ML-r2SCAN+rVV10 with HSE06 band edges predicts that the B2O3 (01−11)–Ce (001) interface has an n-type Schottky barrier height of 2.43 eV. ML-r2SCAN+rVV10 with HSE06 band edges predicts that the Nb2O5 (110)–Os (0001) interface has an n-type Schottky barrier height of 1.20 eV. ML-r2SCAN+rVV10 with HSE06 band edges predicts that the CdF2 (110)–CuPd (110) interface has an n-type Schottky barrier height of 1.09 eV. ML-r2SCAN+rVV10 with HSE06 band edges gives the tetragonal zirconia-type HfO2 (101)–Co (0001) interface an n-type Schottky barrier height of 2.47 eV.